Machine-learning estimates for materials that may not exist

formula & space group & method & bulk modulus [GPa] \\
\hline
Pt2GaSn & #26 & ML-DFT (PBEsol) & 150 \\
RhSb7Pa16Cl48 & #1 & ML-r²SCAN+rVV10 & 22.2 \\